Crystal  Symmetry  System  Method  Remark  Result
a-Si₀.₅₄Sc₀.₃₉Sr₀.₀₇O₁.₅₁₁N₀.₁₄₉  -  -  ML-DFT-r2SCAN  a learned potential made the glass  predicted band gap (tail states included) 3.70 eV
amorphous 59SiO₂–41TiO₂ (mol%)  -  -  an ML model of a learned potential  -  mass per unit volume 2.75 g/cm3
CdGeAs2  I-42d  Y on Cd's site  ML-DFT-HSE06  further charges may be stable  trap level Et − Ev (+1/0) 0.50 eV
Tm3Sc5Ni8  C2  -  ML-DFT-r2SCAN  -  E_form -0.43 eV/atom
P63/mmc Ti(10-10) on Pmmn CuTe(001)  -  -  ML-r²SCAN+rVV10  this method failed a lab check  work per unit area to separate the interface into two free surfaces 2.41 J m⁻²
perovskite rubidium calcium hydride  -  -  ML-r²SCAN+rVV10  -  E_form -0.51 eV/atom
CaCo₂Ga₃ intermetallic  Cmcm  -  ML-DFT-r2SCAN  -  bare plasma frequency ωpl 2.27 eV
cubic KBr (100) on a rhombohedral Sb₂Te₃ (0001) substrate  -  -  ML-r²SCAN+rVV10 with HSE06 band edges  -  Ev(film) - Ev(substrate) -1.96 eV
WS₂ monolayer on a Sb (011̄2) electrode  -  -  ML-r²SCAN+rVV10  -  unrelaxed work of adhesion 0.35 J m⁻²
titanium ruthenium tin boride (Ti₂Ru₅SnB₂)  P4/mbm  -  ML-DFT-r2SCAN  -  predicted band gap 0.00 eV
Rb2TaSbO6  Fm-3m  -  ML-DFT-r2SCAN  -  average electron effective mass 0.43 m_0
Fe₃Co₅Sn₄Pd₅Rh₆ (110)  F4̄3m  -  ML-DFT-r2SCAN  -  specific surface energy 1.57 J m⁻²
amorphous As66Al34 oxynitride with 6% N  -  -  ML-DFT-r2SCAN  a learned potential made the glass  per-atom formation energy -2.21 eV/atom
Sc2CoAs  Pmmn  -  ML-DFT-r2SCAN  -  E_form -0.81 eV/atom
bismuth protactinium carbide (BiPaC₂)  P2/m  (113̄) face  ML-DFT-r2SCAN  -  specific surface energy 0.61 J m⁻²
monoclinic As₂Te₃ (001) with an orthorhombic NdGaO₃ (110) overlayer  -  -  ML-r²SCAN+rVV10  this method failed a lab check  work per unit area to separate the interface into two free surfaces 0.57 J m⁻²